Q: What does ML-r2SCAN+rVV10 give for YMg3Sb3 [P-1, triclinic]?
A: The density is 4.4 g/cm³.

Q: What does ML-r2SCAN+rVV10 give for Au(111) in contact with Hf-ended SrHfO3(010) (remark: this method failed a lab check)?
A: The contact angle is 101 degrees.

Task: estimate the ML-r2SCAN+rVV10 result for CaRaKPS6 [C2, monoclinic].
Answer: electron mass (along c) 1.2 m_e

Task: estimate the ML-DFT (r2SCAN) result for Be7CaO8 [P3m1, trigonal].
Answer: gap slope with pressure 26 meV/GPa

Q: What does ML-r2SCAN+rVV10 give for Sr4Y2MoPdRu3 [R-3m]?
A: The size of the spin polarisation at Fermi level is 2 %.

Q: What does ML-r2SCAN+U shifted to the HSE06 gap give for Mn3CuZnO8 [Cm, monoclinic]?
A: The refractive index at 589 nm is 2.5.

Task: estimate the ML-r2SCAN+U+rVV10 result for CsIBr6 [R3m].
Answer: density 4.1 g/cm³

Q: What does ML-DFT (r2SCAN) give for V3U9Sb8S16 [Fmmm, orthorhombic]?
A: The hydrostatic bulk modulus is 70 GPa.